{"compound": "amorphous La10Bi14Se76", "method": "ML-r2SCAN+rVV10", "remark": "a learned potential made the glass", "formation energy per atom (E_form) [eV per atom]": -0.4}
{"compound": "a-SiO2–B2O3–K2O (60.1 mol% SiO2, 21 mol% B2O3, 18.9 mol% K2O)", "method": "ML-r2SCAN+rVV10", "remark": "a learned potential made the glass", "formation energy per atom (E_form) [eV per atom]": -2.7}
{"compound": "a-Ta2O5–Al2O3–P2O5 (50 mol% Ta2O5, 25 mol% Al2O3, 25 mol% P2O5)", "method": "ML-r2SCAN+rVV10", "remark": "a learned potential made the glass", "formation energy per atom (E_form) [eV per atom]": -2.9}
{"compound": "a-HfO2–Y2O3–B2O3 (69.3 mol% HfO2, 17.6 mol% Y2O3, 13.1 mol% B2O3)", "method": "ML-r2SCAN+rVV10", "remark": "a learned potential made the glass", "formation energy per atom (E_form) [eV per atom]": -3.6}
{"compound": "amorphous Fe74H10Si9Mo7 at 2.025 g/cm³", "method": "ML-r2SCAN+rVV10", "remark": "a learned potential made the glass", "formation energy per atom (E_form) [eV per atom]": 0.2}
{"compound": "amorphous Mo36Y27Zr24Al13 alloy (at.%)", "method": "ML-r²SCAN", "remark": "a learned potential made the glass", "formation energy per atom (E_form) [eV per atom]": 0.1}
{"compound": "a-Ge37Si29Te24Se10 (at.%)", "method": "ML-r2SCAN+rVV10", "remark": "a learned potential made the glass", "formation energy per atom (E_form) [eV per atom]": 0.1}
{"compound": "amorphous In59Si30Mg11 oxide", "method": "ML-r2SCAN+rVV10", "remark": "a learned potential made the glass", "formation energy per atom (E_form) [eV per atom]": -2.3}
{"compound": "a-Al0.83Ca0.09Si0.08O0.6N0.6", "method": "ML-r2SCAN+rVV10", "remark": "a learned potential made the glass", "formation energy per atom (E_form) [eV per atom]": -2.2}
{"compound": "a-BaO–SiO2 (50 mol% BaO, 50 mol% SiO2)", "method": "ML-r2SCAN+rVV10", "remark": "a learned potential made the glass", "formation energy per atom (E_form) [eV per atom]": -3.2}
{"compound": "a-In2O3–SnO2–Ga2O3–ZnO (47.6 mol% In2O3, 31.7 mol% SnO2, 11.1 mol% Ga2O3, 9.5 mol% ZnO)", "method": "ML-r2SCAN+rVV10", "remark": "a learned potential made the glass", "formation energy per atom (E_form) [eV per atom]": -1.8}
{"compound": "a-Ti29Al26Te45 (at.%)", "method": "ML-r2SCAN+rVV10", "remark": "a learned potential made the glass", "formation energy per atom (E_form) [eV per atom]": -0.4}